# Properties predicted by machine learning for real and hypothetical materials (not simulated directly)

Within ML-r2SCAN+rVV10, amorphous B34C35N31 (ρ = 3.587 g/cm³) (remark: a learned potential made the glass) is found to have a formation energy relative to the pure elements of -0.05 eV atom⁻¹. the junction between Y0.5Bi0.5ScO3 and AgNbO3 (substrate: AgNbO3(001)) was studied in an ML model of a dielectric-dependent hybrid + SOC (remark: this method failed a lab check), where its CBO (AgNbO3 − Y0.5Bi0.5ScO3) equals -2.14 eV. Within ML-r2SCAN with HSE06 band edges, the MnSi/InGaAs2(110) interface (remark: this method failed a lab check) is found to have an electron injection barrier of -0.18 eV. PdLaAsO (space group R-3m, no. 166) was studied in ML-DFT-r2SCAN, where its plasma frequency ωp equals 3.38 eV. R-3m Pt3Te4(0001) deposited on Pnma Ni2Si(100) was studied in ML-r2SCAN+rVV10 (remark: this method failed a lab check), where its work of separation per unit area equals 1.79 J/m². Within ML-DFT-r2SCAN, amorphous 67La2O3·27Y2O3·6B2O3 (remark: a learned potential made the glass) is found to have a static relative permittivity of 23.5. UK2I2Cl4 (space group C2/m, no. 12) was studied in ML-r2SCAN+U, where its hole effective mass mp* equals 9.6 m₀. Within ML-r2SCAN+rVV10, P63/mmc NiAs(10-10) deposited on Pmc21 AlInN2(100) [wurtzite (11-20)] (remark: this method failed a lab check) is found to have a work of separation per unit area of 1.56 J/m².